Machine-learning estimates, not calculations

compound & system & theory & neutral-state association energy [eV] \\
\hline
monoclinic HfO2 & Mn on Hf's site next to Mo on Hf's site & ML-estimated HSE06 & 2.19 \\